Lu₃Bi₂Sb₅O₂₀ [P2/c, monoclinic], Oᵢ, at the allowed chemical potentials that minimize its formation energy; ML-r²SCAN with HSE06 band edges (remark: further charges may be stable); ΔH_f (E_F = E_VBM + E_g/2): 2.47 eV
Cu2CdSiLaS3 [Cm], Pr on Cd's site, in the growth that favours it most; ML-r²SCAN with HSE06 band edges (remark: further charges may be stable); ΔH_f (E_F = E_VBM + E_g/2): 1.55 eV
MgSnP₂ [I4̄2d, tetragonal], Li_Mg, at the allowed chemical potentials that minimize its formation energy; ML-r²SCAN with HSE06 band edges (remark: further charges may be stable); ΔH_f (E_F = E_VBM + E_g/2): 0.78 eV
RuP4 [P-1], S on P's site, in the growth that favours it most; ML-r²SCAN with HSE06 band edges (remark: further charges may be stable); ΔH_f (E_F = E_VBM + E_g/2): 0.65 eV
ZnSiO₃ [C2/c, monoclinic], Ti_Si; an ML model of the study of a defect (r²SCAN, against HSE06's band edges) (remark: further charges may be stable); ΔE_f of the defect at midgap under optimal growth conditions for its formation: 0.81 eV
ordered Ga₀.₇₅In₀.₂₅P [I4̄2m, tetragonal], Zn_Ga; an ML model of the study of a defect (r²SCAN, against HSE06's band edges) (remark: further charges may be stable); ΔE_f of the defect at midgap under optimal growth conditions for its formation: -0.13 eV
Sr₂GeO₄ [Pna2₁, orthorhombic], Beᵢ; an ML model of the study of a defect (r²SCAN, against HSE06's band edges, with one trapped carrier's self-interaction removed) (remark: further charges may be stable); ΔE_f of the defect at midgap under optimal growth conditions for its formation: 0.91 eV
ordered CdSe₀.₂₅S₀.₇₅ [Pmn2₁, orthorhombic], Hᵢ; an ML model of the study of a defect (r²SCAN, against HSE06's band edges, with one trapped carrier's self-interaction removed) (remark: further charges may be stable); ΔE_f of the defect at midgap under optimal growth conditions for its formation: 1.20 eV
YTaO₄ [C2/c, monoclinic], Zr_Y, at the allowed chemical potentials that minimize its formation energy; ML-r²SCAN with HSE06 band edges (remark: further charges may be stable); ΔH_f (E_F = E_VBM + E_g/2): -1.06 eV
AgZnInSe₃ [Cm, monoclinic], Sr_Ag, at the allowed chemical potentials that minimize its formation energy; ML-r²SCAN+rVV10 with HSE06 band edges (remark: further charges may be stable); ΔH_f (E_F = E_VBM + E_g/2): 1.45 eV
Ba₂SrAs₄ [Fdd2, orthorhombic], Se_As, at the allowed chemical potentials that minimize its formation energy; ML-r²SCAN+rVV10 with HSE06 band edges (remark: further charges may be stable); ΔH_f (E_F = E_VBM + E_g/2): 0.99 eV
NaLaS₂ [R3̄m, rhombohedral], Tb_Na; an ML model of the study of a defect (r²SCAN+rVV10, against HSE06's band edges, with one trapped carrier's self-interaction removed) (remark: further charges may be stable); ΔE_f of the defect at midgap under optimal growth conditions for its formation: -1.94 eV
Sr3GeS [Pm-3m], interstitial Ge, in the growth that favours it most; ML-r²SCAN with HSE06 band edges (remark: further charges may be stable); ΔH_f (E_F = E_VBM + E_g/2): 1.85 eV
Sr₄Zn₃Sb₃IrF₈ [P1̄, triclinic], v_F, at the allowed chemical potentials that minimize its formation energy; ML-r²SCAN with HSE06 band edges (remark: further charges may be stable); ΔH_f (E_F = E_VBM + E_g/2): 1.00 eV
polar orthorhombic ZrO₂, Mg_Zr; an ML model of the study of a defect (r²SCAN, against HSE06's band edges) (remark: further charges may be stable); ΔE_f of the defect at midgap under optimal growth conditions for its formation: 0.18 eV
Sr3Al2As4 [C2/c], interstitial Ca; an ML model of the study of a defect (r²SCAN+rVV10, against HSE06's band edges) (remark: further charges may be stable); ΔE_f of the defect at midgap under optimal growth conditions for its formation: 2.31 eV